{"compound": "SnZnOSe", "space_group": "P212121, No. 19", "method": "ML-r2SCAN+rVV10", "estimated band gap E_g [eV]": 1.68}
{"compound": "Ca5Ag2Al(111) surface", "space_group": "I4/mcm, No. 140", "method": "ML-r²SCAN", "surface energy per unit area [J m-2]": 0.67}